Estimates for ideal, clean interfaces

Ga4GeO8(001) (C2/m) covered by NbSb2(20-1) (C2/m) by ML-predicted r2SCAN+rVV10 (remark: this method failed a lab check: work of separation) -> work per unit area to separate the interface into two free surfaces 1.11 J m⁻²
Y3GaO6(110) (Cmc2_1) covered by AlP(100) (F-43m) by ML-predicted r2SCAN+rVV10 -> work per unit area to separate the interface into two free surfaces 1.57 J m⁻²
Si(100) (Fd-3m) covered by Nb3Sn(100) (Pm-3n) by ML-predicted r2SCAN+rVV10 (remark: this method failed a lab check: work of separation) -> work per unit area to separate the interface into two free surfaces 3.51 J m⁻²
Xe(111) (Fm-3m) covered by CrB(021) (Cmcm) by ML-predicted r2SCAN+rVV10 (remark: this method failed a lab check: work of separation) -> work per unit area to separate the interface into two free surfaces 0.25 J m⁻²
BP(100) (F-43m) covered by Al(100) (Fm-3m) by ML-predicted r2SCAN+rVV10 (remark: this method failed a lab check: work of separation) -> work per unit area to separate the interface into two free surfaces 2.54 J m⁻²
I4/mmm HfH2(112) on I4/mmm Ba2HfS4(001) by ML-predicted r2SCAN+rVV10 (remark: this method failed a lab check: work of separation) -> work per unit area to separate the interface into two free surfaces 1.38 J m⁻²
Pm-3m CoAl(100) on I4/mmm Dy2O2Te(103) by ML-predicted r2SCAN+rVV10 (remark: this method failed a lab check: work of separation) -> work per unit area to separate the interface into two free surfaces 2.26 J m⁻²
BiVO4(110) (C2/c) covered by WTe2(001) (Pmn2_1) by ML-predicted r2SCAN+rVV10 (remark: this method failed a lab check: work of separation) -> work per unit area to separate the interface into two free surfaces 0.34 J m⁻²
NaBr(100) (Fm-3m) covered by YPt3(110) (Pm-3m) by ML-predicted r2SCAN+rVV10 (remark: this method failed a lab check: work of separation) -> work per unit area to separate the interface into two free surfaces 0.69 J m⁻²
Cmcm TaB(001) on Pmmn Cu3Al(001) by ML-predicted r2SCAN+rVV10 -> work per unit area to separate the interface into two free surfaces 4.11 J m⁻²
RbLuSe2(10-14) (R-3m) covered by TaB2(10-11) (P6/mmm) by ML-predicted r2SCAN+rVV10 (remark: this method failed a lab check: work of separation) -> work per unit area to separate the interface into two free surfaces 0.84 J m⁻²
ZnGeN2(010) (Pna2_1) covered by YB2(11-20) (P6/mmm) by ML-predicted r2SCAN+rVV10 (remark: this method failed a lab check: work of separation) -> work per unit area to separate the interface into two free surfaces 2.37 J m⁻²
ZrGe(110) (Pnma) covered by Ru4Si3(001) (Pnma) by ML-predicted r2SCAN+rVV10 -> work per unit area to separate the interface into two free surfaces 3.4 J m⁻²
Fm-3m LaP(100) on C2/m Ga2O3(100) by ML-predicted r2SCAN+rVV10 -> work per unit area to separate the interface into two free surfaces 0.64 J m⁻²
LaAlO3(100) (Pm-3m) covered by Mn2Au(001) (I4/mmm) by ML-predicted r2SCAN+rVV10 (remark: this method failed a lab check: work of separation) -> work per unit area to separate the interface into two free surfaces 1.83 J m⁻²
Na3P(0001) (P6_3/mmc) covered by ZnO(0001)B (P6_3mc) by ML-predicted r2SCAN+rVV10 -> work per unit area to separate the interface into two free surfaces 2.04 J m⁻²